Surrogate-model predictions

ML-r2SCAN+rVV10 run on CrB-type TaB(010) on top of hexagonal Zr5Si3(10-10) finished: separation work = 4.69 J/m^2
ML-r2SCAN+rVV10 run on L12 NbRh3(100) on top of tetragonal BaTe3(001) (remark: this method failed a lab check: work of separation) finished: separation work = 2.79 J/m^2
ML-r2SCAN+rVV10 run on tetragonal V8N(100) on top of fcc Pd(110) finished: separation work = 4.98 J/m^2
ML-r2SCAN+rVV10 run on orthorhombic CrB(010) on top of tetragonal V3B2(100) finished: separation work = 6.46 J/m^2
ML-r2SCAN+rVV10 run on α-Pt2Si(101) on top of monoclinic TiS3(001) (remark: this method failed a lab check: work of separation) finished: separation work = 0.98 J/m^2
ML-r2SCAN+rVV10 run on cubic FeNi3(100) on top of cubic Rb2SnCl6(100) (remark: this method failed a lab check: work of separation) finished: separation work = 0.38 J/m^2
ML-r2SCAN+rVV10 run on cubic LaSe(100) on top of pyrite CoS2(100) finished: separation work = 2.03 J/m^2
ML-r2SCAN+rVV10 run on bcc Mo(111) on top of tetragonal ZrH2(101) finished: separation work = 2.85 J/m^2
ML-r2SCAN+rVV10 run on La(111) on top of Al-terminated 211 MAX-structured Ti2AlN(0001) (remark: this method has passed no lab check, and failed one on pairs that react) finished: ideal work of separation (W_sep) = 2.35 J/m^2
ML-r2SCAN+rVV10 run on cubic Pd3Sn(111) on top of trigonal ZrS2(0001) (remark: this method failed a lab check: work of separation) finished: separation work = 0.84 J/m^2
ML-r2SCAN+rVV10 run on Pm-3m ScPd3(111) on P63/mmc Ti(0001) finished: separation work = 4.48 J/m^2
ML-r2SCAN+rVV10 run on cubic Gd2O3(110) on top of orthorhombic Sr2SnS4(100) finished: separation work = 0.98 J/m^2
ML-r2SCAN+rVV10 run on cubic TiRu(100) on top of tetragonal Ti5Si4(001) finished: separation work = 5.22 J/m^2
ML-r2SCAN+rVV10 run on Pm-3m MgAu(100) on I4/mcm V5Si3(100) finished: separation work = 3.72 J/m^2
ML-r2SCAN+rVV10 run on Hf(0001) on InTaO4(−111) (wolframite structure) (remark: this method failed a lab check: a work of adhesion's change between two substrates) finished: ideal work of separation (W_sep) = 3.32 J/m^2
ML-r2SCAN+rVV10 run on bcc Ta(110) on top of tetragonal Cu2ZnGeSe4(101) (remark: this method failed a lab check: work of separation) finished: separation work = 3.21 J/m^2
ML-r2SCAN+rVV10 run on P-6m2 MoP(10-10) on Fm-3m Be2C(111) (remark: this method failed a lab check: work of separation) finished: separation work = 1.01 J/m^2
ML-r2SCAN+rVV10 run on Ga(010) on top of TiSi2(111) (C54 type) (remark: this method has passed no lab check, and failed one on pairs that react) finished: ideal work of separation (W_sep) = 1.63 J/m^2
ML-r2SCAN+rVV10 run on cubic KMgF3(100) on top of tetragonal ZnF2(101) finished: separation work = 0.61 J/m^2
ML-r2SCAN+rVV10 run on Pm-3m Ti3InN(100) on P63/mmc Tl(0001) finished: separation work = 1.55 J/m^2
ML-r2SCAN+rVV10 run on hexagonal Pt2Si3(10-10) on top of fcc Rh(111) finished: separation work = 3.72 J/m^2
ML-r2SCAN+rVV10 run on trigonal Zr5Te6(11-20) on top of perovskite Ti3AlC(110) finished: separation work = 2.92 J/m^2
ML-r2SCAN+rVV10 run on cubic LuNiSb(110) on top of cubic Cs2GeF6(110) finished: separation work = 0.56 J/m^2
ML-r2SCAN+rVV10 run on orthorhombic SrSn(001) on top of orthorhombic Nb5B6(010) finished: separation work = 2.31 J/m^2
ML-r2SCAN+rVV10 run on Pnma BiF3(010) on P4/nbm BaAl2Te4(100) finished: separation work = 0.41 J/m^2
ML-r2SCAN+rVV10 run on cubic RbCaF3(100) on top of cubic CuCl(110) finished: separation work = 0.23 J/m^2
ML-r2SCAN+rVV10 run on Fm-3m Na2O(110) on Cmc21 Ca3Ti2O7(100) finished: separation work = 0.84 J/m^2
ML-r2SCAN+rVV10 run on cubic Ir(110) on top of α-CdP2(100) (remark: this method failed a lab check: work of separation) finished: separation work = 2.95 J/m^2
ML-r2SCAN+rVV10 run on Fm-3m NaF(100) on Fm-3m LiH(100) finished: separation work = 0.32 J/m^2
ML-r2SCAN+rVV10 run on trigonal Ti6O(10-10) on top of orthorhombic SrCaSn(100) (remark: this method failed a lab check: work of separation) finished: separation work = 1.8 J/m^2
ML-r2SCAN+rVV10 run on orthorhombic RuB2(001) on top of fcc Pd(111) finished: separation work = 4.36 J/m^2
ML-r2SCAN+rVV10 run on V(110) on top of matlockite-structured BiOCl(001) (remark: this method failed a lab check: a work of adhesion's change between two substrates) finished: ideal work of separation (W_sep) = 1.59 J/m^2